Machine-learning estimates, not calculations

ML-predicted r²SCAN+rVV10 run on P42/nmc HfO2(001) on F-43m LiZnN(100) finished: ideal work of separation (W_sep) = 0.9 J/m^2
ML-predicted r²SCAN+rVV10 run on C(100) [Fd-3m]/AlAs(100) [F-43m] finished: ideal work of separation (W_sep) = 2.8 J/m^2